Estimates for ideal, clean interfaces

At the ML-estimated r2SCAN+rVV10 level, bcc Nb(110) grown on cation-ordered rock-salt Li₃NbO₄(100) (remark: this method failed a lab check: work of separation) shows a work of separation per unit area of 1.28 J/m^2.
According to ML-estimated r2SCAN+rVV10, cubic Ir(111) grown on tetragonal CuAl₂(101) has a work of separation per unit area of 4.61 J/m^2.
At the ML-estimated r2SCAN+rVV10 level, rhombohedral NaTmS₂(0001) grown on ε-GaSe(0001) shows a work of separation per unit area of 0.29 J/m^2.
At the ML-estimated r2SCAN+rVV10 level, Fddd TiSi2(111) on Fm-3m Cu(110) shows a work of separation per unit area of 2.87 J/m^2.
At the ML-estimated r2SCAN+rVV10 level, hexagonal YB₂(101̄1) grown on cubic GaP(110) (remark: this method failed a lab check: work of separation) shows a work of separation per unit area of 1.99 J/m^2.
According to ML-estimated r2SCAN+rVV10, hexagonal BaNiO₃(101̄0) grown on tetragonal Li₂CN₂(101) has a work of separation per unit area of 0.73 J/m^2.
At the ML-estimated r2SCAN+rVV10 level, C15 YRh₂(110) grown on cubic AuZn(110) shows a work of separation per unit area of 3.24 J/m^2.
At the ML-estimated r2SCAN+rVV10 level, hexagonal Hf₂S(101̄2) grown on monoclinic HgCdO₂(100) (remark: this method failed a lab check: work of separation) shows a work of separation per unit area of 4.33 J/m^2.
At the ML-estimated r2SCAN+rVV10 level, hexagonal LaGa₂(101̄1) grown on trigonal TiTe₂(0001) shows a work of separation per unit area of 0.88 J/m^2.
According to ML-estimated r2SCAN+rVV10, hexagonal Hf(0001) grown on bcc Nb(100) has a work of separation per unit area of 3.92 J/m^2.
According to ML-estimated r2SCAN+rVV10, pyrite-type PdAs₂(100) grown on h-YInO₃(101̄0) (remark: this method failed a lab check: work of separation) has a work of separation per unit area of 0.96 J/m^2.
At the ML-estimated r2SCAN+rVV10 level, Sr(001)/CaZrO₃(001) (orthorhombic perovskite type) (remark: this method failed a lab check: a work of adhesion's change between two substrates) shows an interface separation energy of 0.77 J/m^2.
At the ML-estimated r2SCAN+rVV10 level, cubic Nb₃Pt(111) grown on hexagonal InN(0001)A (remark: this method failed a lab check: work of separation) shows a work of separation per unit area of 4.21 J/m^2.
According to ML-estimated r2SCAN+rVV10, pyrochlore Bi₂Ru₂O₇(100) grown on L12 VIr₃(100) has a work of separation per unit area of 2.77 J/m^2.
According to ML-estimated r2SCAN+rVV10, hexagonal Cd(0001) grown on cubic BP(110) (remark: this method failed a lab check: work of separation) has a work of separation per unit area of 1 J/m^2.
According to ML-estimated r2SCAN+rVV10, tetragonal ZrAl₃(101) grown on cubic InP(110) (remark: this method failed a lab check: work of separation) has a work of separation per unit area of 1.85 J/m^2.
According to ML-estimated r2SCAN+rVV10, Ni(001)/CaSnO₃(001) (orthorhombic perovskite type) (remark: this method failed a lab check: a work of adhesion's change between two substrates) has an interface separation energy of 2.19 J/m^2.
At the ML-estimated r2SCAN+rVV10 level, cubic Ca(100) grown on rock-salt HoS(100) shows a work of separation per unit area of 1.29 J/m^2.
At the ML-estimated r2SCAN+rVV10 level, orthorhombic Cu₂GeTe₃(010) grown on TiO₂(110) (P4₂/mnm) (remark: this method failed a lab check: work of separation) shows a work of separation per unit area of 0.24 J/m^2.
According to ML-estimated r2SCAN+rVV10, Cmcm FeAl6(100) on I-4 Ni3P(100) has a work of separation per unit area of 3.31 J/m^2.
At the ML-estimated r2SCAN+rVV10 level, Pmn21 Cu3PSe4(010) on R-3m Sb2Te3(0001) shows a work of separation per unit area of 0.27 J/m^2.
At the ML-estimated r2SCAN+rVV10 level, rhombohedral PdCoO₂(011̄2) grown on cubic LuRh₂(111) shows a work of separation per unit area of 3.26 J/m^2.
According to ML-estimated r2SCAN+rVV10, I4/m Ti5Se4(110) on P6/mmm HfB2(11-20) has a work of separation per unit area of 2.12 J/m^2.
At the ML-estimated r2SCAN+rVV10 level, P63/mcm Ti5Si3(10-10) on P4/nmm Ba2OTe(001) (remark: this method failed a lab check: work of separation) shows a work of separation per unit area of 0.93 J/m^2.
At the ML-estimated r2SCAN+rVV10 level, tetragonal Nb₅Ge₃(110) grown on orthorhombic Mo₂C(010) shows a work of separation per unit area of 4.83 J/m^2.
At the ML-estimated r2SCAN+rVV10 level, L12 NbRh₃(100) grown on rhombohedral LiCoO₂(101̄4) (remark: this method failed a lab check: work of separation) shows a work of separation per unit area of 3.42 J/m^2.
At the ML-estimated r2SCAN+rVV10 level, monoclinic Ni₅Ge₃(110) grown on monoclinic Ag₂ZnSiO₄(010) (remark: this method failed a lab check: work of separation) shows a work of separation per unit area of 1.75 J/m^2.
According to ML-estimated r2SCAN+rVV10, tetragonal CuAu(101) grown on monoclinic Te₂O₅(101̄) (remark: this method failed a lab check: work of separation) has a work of separation per unit area of 1.2 J/m^2.
At the ML-estimated r2SCAN+rVV10 level, monoclinic HfS₃(001) grown on anti-PbCl2-type Cs₂S(100) shows a work of separation per unit area of 0.33 J/m^2.
At the ML-estimated r2SCAN+rVV10 level, P63/mcm Y5Si3(10-10) on Pnnm NiSb2(010) shows a work of separation per unit area of 2.15 J/m^2.
According to ML-estimated r2SCAN+rVV10, P63/mmc Co(10-10) on Pm-3m RuAl(110) has a work of separation per unit area of 4.2 J/m^2.
At the ML-estimated r2SCAN+rVV10 level, P42/ncm AuBr(001) on P-4m2 AlInAs2(001) [zincblende (100)] shows a work of separation per unit area of 0.35 J/m^2.